orthorhombic Zr3Zn3Ga (#44); ML-r²SCAN, quasi-harmonic to first order; direction-averaged linear expansion coefficient αL(300 K) computed with the r2SCAN functional 10 10⁻⁶/K
monoclinic BaAl2O4 (#14); ML-r²SCAN, quasi-harmonic to first order; direction-averaged linear expansion coefficient αL(300 K) computed with the r2SCAN functional 8 10⁻⁶/K
Mg4ZnS5 (P21); ML-r²SCAN, quasi-harmonic to first order; direction-averaged linear expansion coefficient αL(300 K) computed with the r2SCAN functional 6 10⁻⁶/K
AlB3C3 (Pnma); ML-r2SCAN; average linear thermal expansion coefficient at room temperature 3 10⁻⁶/K
rhombohedral LaAsO3 (#166); ML-r²SCAN, quasi-harmonic to first order; direction-averaged linear expansion coefficient αL(300 K) computed with the r2SCAN functional 5 10⁻⁶/K
tetragonal Rb12Zn2Bi6Au (#141); ML-r²SCAN, quasi-harmonic to first order; direction-averaged linear expansion coefficient αL(300 K) computed with the r2SCAN functional 30 10⁻⁶/K
orthorhombic ordered MgSe0.8S0.2 (#63); ML-r²SCAN+rVV10, quasi-harmonic to first order; direction-averaged linear expansion coefficient αL(300 K) computed with the r2SCAN functional 16 10⁻⁶/K
orthorhombic ZnBeSe2 (#33); ML-r²SCAN+rVV10, quasi-harmonic to first order; direction-averaged linear expansion coefficient αL(300 K) computed with the r2SCAN functional 8 10⁻⁶/K
orthorhombic Li2SiAs2 (#51); ML-r²SCAN+rVV10; average linear thermal expansion coefficient at room temperature 19 10⁻⁶/K
MgNi3Si2 (P63/mmc); ML-r²SCAN, quasi-harmonic to first order; direction-averaged linear expansion coefficient αL(300 K) computed with the r2SCAN functional 13 10⁻⁶/K
hexagonal ScAuSi (#189); ML-r²SCAN, quasi-harmonic to first order; direction-averaged linear expansion coefficient αL(300 K) computed with the r2SCAN functional 12 10⁻⁶/K
hexagonal PtCr7 (#187); ML-r2SCAN; average linear thermal expansion coefficient at room temperature 12 10⁻⁶/K
tetragonal Mg2MnVO4 (#119); ML-r²SCAN+U; average linear thermal expansion coefficient at room temperature 10 10⁻⁶/K
hexagonal Nb3AlC2 (#194); ML-r2SCAN; average linear thermal expansion coefficient at room temperature 6 10⁻⁶/K
Mg4ZnSe5 (R-3m); ML-r²SCAN, quasi-harmonic to first order; direction-averaged linear expansion coefficient αL(300 K) computed with the r2SCAN functional 18 10⁻⁶/K
NiPd6Ga2 (Fmmm); ML-r²SCAN, quasi-harmonic to first order; direction-averaged linear expansion coefficient αL(300 K) computed with the r2SCAN functional 13 10⁻⁶/K
cubic BGa7As8 (#216); ML-r2SCAN; average linear thermal expansion coefficient at room temperature 6 10⁻⁶/K
rhombohedral Gd2Te3 (#167); ML-r²SCAN, quasi-harmonic to first order; direction-averaged linear expansion coefficient αL(300 K) computed with the r2SCAN functional 8 10⁻⁶/K
ZrN (Fm-3m); ML-r²SCAN, quasi-harmonic to first order; direction-averaged linear expansion coefficient αL(300 K) computed with the r2SCAN functional 7 10⁻⁶/K
cubic ordered Ga0.875Al0.125P (#216); ML-r2SCAN; average linear thermal expansion coefficient at room temperature 5 10⁻⁶/K
orthorhombic AgMnSn6O16 (#47); ML-r2SCAN; average linear thermal expansion coefficient at room temperature 5 10⁻⁶/K
tetragonal Ag2SnGeO4 (#82); ML-r²SCAN+rVV10, quasi-harmonic to first order; direction-averaged linear expansion coefficient αL(300 K) computed with the r2SCAN functional 10 10⁻⁶/K
monoclinic Pt3Zn (#3); ML-r²SCAN, quasi-harmonic to first order; direction-averaged linear expansion coefficient αL(300 K) computed with the r2SCAN functional 11 10⁻⁶/K
tetragonal Rh4S (#114); ML-r2SCAN; average linear thermal expansion coefficient at room temperature 10 10⁻⁶/K